Estimates, from a fitted model

We take the ML-estimated melting point of Ti₀.₀₆Nb₀.₉₄C₀.₉₄ to be 3800 K.